Predictions of a model fitted to DFT for known or invented materials

| Crystal | Space group | Theory | Result |
|---|---|---|---|
| monoclinic Cl4 H1 K1 O1 Te1 | P21, No. 4 | ML-HSE | refractive index n 1.7 |
| pyrite-type PdAs2 (100)/cubic Ge (110) junction, fit 2 | - | ML-r²SCAN+rVV10 | interface dipole Δ 0.3 eV |
| tetragonal Al2 Ca1 Sc1 | P4/mmm, No. 123 | ML-r²SCAN | mass per unit volume 2.6 g/cm3 |
| orthorhombic Pt3 Rh4 Ti1 | Immm, No. 71 | ML-r²SCAN | reflectivity at 450 nm 71 % |
| triclinic Co28 Dy9 Ho3 Ta8 | P1, No. 1 | ML-r²SCAN | elastic constant C12 95 GPa |
| rhombohedral Ga1 La1 O6 Sc2 | R3, No. 146 | ML-r²SCAN+U | first-moment Debye temperature 648 K |
| La4Al2Ga2Co3Ag | Imm2 | ML-r²SCAN | cohesive energy E_c 4.1 eV per atom |
| orthorhombic Ba1 Ca1 Mn1 S4 Sn1 | Cmcm, No. 63 | ML-r²SCAN+rVV10 | elastic constant C33 76 GPa |